Estimates for ideal, clean interfaces

surrogate r²SCAN+rVV10 run on cubic LuPd(110) deposited on ζ-Fe2N-type W₂C(010) finished: interfacial work of separation = 3.62 J m⁻²
surrogate r²SCAN+rVV10 run on rock-salt NbN(100) deposited on cubic CdTe(110) (remark: this method failed a lab check: work of separation) finished: interfacial work of separation = 0.74 J m⁻²
surrogate r²SCAN+rVV10 run on P4/mmm FePt(001) on Fd-3m LiZn(111) finished: interfacial work of separation = 3.02 J m⁻²
surrogate r²SCAN+rVV10 run on bct In(110) deposited on tetragonal TaRu(101) finished: interfacial work of separation = 2.45 J m⁻²
surrogate r²SCAN+rVV10 run on orthorhombic GeSe(100) deposited on orthorhombic GeS(100) finished: interfacial work of separation = 0.51 J m⁻²
surrogate r²SCAN+rVV10 run on Sn(100)/Sr-terminated SrZrO₃(010) stack (remark: this method failed a lab check: a work of adhesion's change between two substrates) finished: interfacial work of separation = 0.73 J m⁻²
surrogate r²SCAN+rVV10 run on P63/mmc Ru2B3(10-12) on P63/mmc Be(0001) finished: interfacial work of separation = 3.75 J m⁻²
surrogate r²SCAN+rVV10 run on hexagonal Mg(10-10) deposited on tetragonal TaMoN(001) finished: interfacial work of separation = 1.48 J m⁻²